In place of calculations or measurements, all entries below give a machine-learned model's estimate of what the named method would yield. Some random noise has been added.

In ML-estimated r2SCAN, the bulk-to-interface segregation energy associated with a single S atom replacing Si at the junction of Al and Si (111) (remark: an idealized interface) is -1.9 eV.
With the ML-estimated r2SCAN functional, the segregation energy (negative when the best interface site is more stable than a site inside the semiconductor) for C substituting for Si at an interface site in the Os (hcp)/SiGe (001) stack (remark: an idealized interface) works out to -0.95 eV.
Next is an extra Ta atom between lattice sites placed at the Os (hcp)-on-Ge (111) interface (remark: an idealized interface), where ML-estimated r2SCAN puts the segregation energy (energy change on moving the dopant from inside the semiconductor to its most stable interface site) at about -2.8 eV.
In the ML-estimated r2SCAN description of an interstitial Mo atom at an interface site in the NiSi₂/Si (110) stack (remark: an idealized interface), the interfacial segregation energy is -2.4 eV.
[ML-estimated r2SCAN] The best-site segregation energy (interface minus semiconductor interior) for a substitutional C atom at an interface site in the TiAl₂ (relaxed from COD 1528043)/Ge (001) stack (remark: an idealized interface) is -1.5 eV.
The interfacial segregation energy for the Al_i defect at the buried interface of a-Ta₀.₉Nb₀.₁O₂.₅-covered Si (001) (remark: an idealized interface; a learned potential made the glass), according to ML-estimated r2SCAN, is -4.18 eV.
Evaluating the segregation energy per atom (most stable interface position minus a position inside the semiconductor) for Ga substituting for Ge in the interfacial region of LaPt₂/Ge (111) (remark: an idealized interface) with ML-estimated r2SCAN gives about -0.5 eV.
Result for substitutional Sn at an interface site in the a-Ga₀.₉Al₀.₁O₁.₅/Si (001) stack (remark: an idealized interface; a learned potential made the glass), ML-estimated r2SCAN level, dopant segregation energy: about 0.3 eV.
Density functional theory with ML-estimated r2SCAN puts the interfacial segregation energy (energy at the preferred interface site, taking the semiconductor interior as zero) for the Ni_i defect at the buried interface of Y₂In-covered Si (001) (remark: an idealized interface) at -1.0 eV.
The table lists the ML-estimated r2SCAN interface segregation energy for a single Sb atom replacing Si at the interface of YGa₆ (relaxed from COD 1523759) on Si (001) (remark: an idealized interface) as -1.24 eV.
If ML-estimated r2SCAN is used for Bi at a site normally held by Si where Ni₃Ge meets SiGe (001) (remark: an idealized interface), the resulting interface segregation energy (referenced to the dopant inside the semiconductor, negative if the best interface site attracts it) is -0.9 eV.
ML-estimated r2SCAN | a single As atom replacing Si at the boundary between Si (001) and a film of Zn (hcp) (remark: an idealized interface) | interfacial segregation energy | -0.8 eV
ML-estimated r2SCAN | an interstitial Fe atom sitting between the a-Zn₀.₇Zr₀.₃O₁.₃ film and the Si (001) surface (remark: an idealized interface; a learned potential made the glass) | segregation energy (dopant energy at the best interface site minus that inside the semiconductor) | about -1.0 eV
For the interface segregation energy (referenced to the dopant inside the semiconductor, negative if the best interface site attracts it) of the Sc/Si (001) interface with C substituting for Si (remark: an idealized interface), ML-estimated r2SCAN yields -1.0 eV.
With the ML-estimated r2SCAN functional, the segregation energy per atom (most stable interface position minus a position inside the semiconductor) for the Sb_Si substitutional defect in the interfacial region of a-Al₀.₉Mg₀.₁O₁.₄₅/SiGe (001) (remark: an idealized interface; a learned potential made the glass) works out to -0.33 eV.
The ML-estimated r2SCAN functional places the interfacial dopant segregation energy for one Ti atom in an interstitial position at the interface of Si (110) with an overlayer of Ga (remark: an idealized interface) at about -2.5 eV.
The ML-estimated r2SCAN number for the segregation energy (minimum dopant energy over interface sites minus its energy within the semiconductor) of a single N atom replacing Si at the ZrB₁₂/Si (110) interface (remark: an idealized interface) is -2.2 eV.
